# Neural-network predictions for real and hypothetical materials (not calculations)

Calculations on FePt2 [I4/mmm] with ML-PBEsol yield an intrinsic resistivity at 300 K of 3.93 μΩ-cm.
With ML-r2SCAN, we obtain for Y5Ge2Te2 [Cmce] an intrinsic resistivity at 300 K of 137 μΩ-cm.
Calculations on BaPd3As2 [C2/m] with ML-r2SCAN yield an intrinsic resistivity at 300 K of 79 μΩ-cm.
With ML-PBEsol, we obtain for Mn₈Ge [Fmmm] an intrinsic resistivity at 300 K of 72 μΩ-cm.
Calculations on BeV₆Si₆B₅ [P-62m] with ML-PBEsol yield an intrinsic resistivity at 300 K of 32.4 μΩ-cm.
Calculations on Zr4SnN3 [R-3m] with ML-r2SCAN yield an intrinsic resistivity at 300 K of 40.4 μΩ-cm.
With ML-r2SCAN, we obtain for Pd4CuZn5 [P4/mmm] an intrinsic resistivity at 300 K of 5.6 μΩ-cm.
Calculations on SrGe₂ (strontium digermanide) [P6₃/mmc] with ML-PBEsol yield an intrinsic resistivity at 300 K of 47 μΩ-cm.
Calculations on V₂P (divanadium phosphide) [P-31m] with ML-PBEsol yield an intrinsic resistivity at 300 K of 61 μΩ-cm.
With ML-r2SCAN, we obtain for Y₂In₂N [R-3m] an intrinsic resistivity at 300 K of 37.9 μΩ-cm.
With ML-PBEsol + SOC, we obtain for La14Y14Sc3As21S11 [I-42d] an intrinsic resistivity at 300 K of 40.5 μΩ-cm.
With ML-r2SCAN, we obtain for La₂B₃N₂ [P4₂mc] an intrinsic resistivity at 300 K of 41.1 μΩ-cm.